Estimates, from a fitted model

ML-estimated fundamental band gap [electronvolts]
cesium zinc sulfide (Cs<sub>2</sub>ZnS<sub>2</sub>) [Pbam] 4.01
BiAgS<sub>2</sub>O<sub>8</sub> 3.32
ZnGdAgSe3 [Pnma] 1.89
K2AgSnS4 2.28
NaTb0.2Dy0.8Se2 2.93
HfTe<sub>1.95</sub>S<sub>0.05</sub> 0.35
Tl<sub>5</sub>S<sub>5</sub>Cl 1.71
cesium zirconium tungsten oxide (CsZr<sub>0.8</sub>W<sub>1.2</sub>O<sub>6</sub>) 3.69